Surrogate-model predictions

{"compound": "o-HfO2", "space_group": "Pca21", "system": "O at an interstitial site next to one Mn atom in place of a host Hf atom", "method": "estimated HSE06", "remark": "shallow levels aren't counted", "ε(-1/-3) above the valence band maximum [eV]": 2.53}
{"compound": "wurtzite AlN", "space_group": "P63mc", "system": "interstitial Be next to interstitial Cr", "method": "ML-estimated HSE06", "remark": "shallow levels aren't counted", "ε(0/-1) referenced to the valence band edge [eV]": 5.49}
{"compound": "α-Al2O3", "system": "Li interstitial immediately neighbouring the La_Al substitutional defect", "method": "ML-estimated HSE06", "remark": "shallow levels aren't counted", "transition level above valence band (+3/+2) [eV]": 0.08}
{"compound": "wurtzite GaN", "system": "Sr at a site normally held by Ga adjacent to a vacancy on the Ga sublattice", "method": "ML-estimated HSE06", "remark": "shallow levels aren't counted", "ε(-1/-2) referenced to the valence band edge [eV]": 2.25}
{"compound": "zinc-blende GaAs", "system": "nearest-neighbour configuration of B at a site normally held by Ga and a single Fe atom replacing Ga", "method": "ML-predicted HSE06", "remark": "shallow levels aren't counted", "0/-1 level relative to the VBM [eV]": 0.49}